| formula | method | remark | interfacial cleavage energy [J/m2] |
|---|---|---|---|
| Al3Sc(111)/TiO2(110) (brookite type) interface | ML-r²SCAN+rVV10 | this method failed a lab check | 1.44 |
| Ni(001) on TiSi2(111) (C49 structure) | ML-r²SCAN+rVV10 | this method failed a lab check | 4.26 |
| Nb(110)/Co2Si-type Ni2Si(100) interface | ML-r²SCAN+rVV10 | this method failed a lab check | 4.33 |
| Cu3Au(111)/orthorhombic perovskite-type LaScO3(010) interface | ML-r²SCAN+rVV10 | this method failed a lab check | 1.23 |
| Ir(001)/trigonal boria-type B2O3(01−11) interface | ML-r²SCAN+rVV10 | this method failed a lab check | 0.50 |
| Os(0001)/rock salt-type NaF(001) interface | ML-r²SCAN+rVV10 | this method failed a lab check | 0.42 |
| Ga(010) on NbO(110) (niobium monoxide structure) | ML-r²SCAN+rVV10 | this method failed a lab check | 2.47 |
| Be(0001)/rock salt-type CaO(110) interface | ML-r²SCAN+rVV10 | this method failed a lab check | 1.68 |
| Pt3Sn(111)/trigonal boria-type B2O3(01−11) interface | ML-r²SCAN+rVV10 | this method failed a lab check | 0.36 |
| Be(0001) on TiB(210) (FeB structure) | ML-r²SCAN+rVV10 | this method failed a lab check | 3.59 |
| Au(111)/X2 oxyorthosilicate-type Y2SiO5(001) interface | ML-r²SCAN+rVV10 | this method failed a lab check | 0.77 |
| Au(001)/rock salt-type VC(001) interface | ML-r²SCAN+rVV10 | this method failed a lab check | 1.83 |